Machine-learning estimates for materials that may not exist:

When ScPdAu (space group Fm-3m, no. 225) is calculated with ML-r2SCAN, the plasma frequency is 5.2 eV. When Pt6GaSn (space group P4/mmm, no. 123) is calculated with ML-r2SCAN, the plasma frequency is 2.7 eV. We ran ML-r2SCAN+rVV10 on SePo (space group Fmmm) and found that its plasma frequency is 8.6 eV. When PdRh2Te2 (space group P-62m) is calculated with ML-r2SCAN, the plasma frequency is 3.6 eV.